The ML-estimated electron effective mass exhibited by Zn0.9Cd0.1Se is 0.116 m₀.